{"formula": "CuAu(101) in contact with Na2O(111) (antifluorite structure)", "xc": "ML-r²SCAN+rVV10 with HSE06 band edges", "electron barrier [eV]": 2.60}
{"formula": "Os(0001) in contact with NaTaO3(010) (orthorhombic perovskite structure)", "xc": "ML-r²SCAN+rVV10 with HSE06 band edges", "electron barrier [eV]": 0.67}
{"formula": "Ga(010) in contact with ZnO(11−20) (wurtzite structure)", "xc": "ML-r²SCAN+rVV10 with HSE06 band edges", "electron barrier [eV]": -0.11}
{"formula": "Rh(111) in contact with MgAl2O4(001) (spinel structure)", "xc": "ML-r²SCAN+rVV10 with HSE06 band edges", "electron barrier [eV]": 3.63}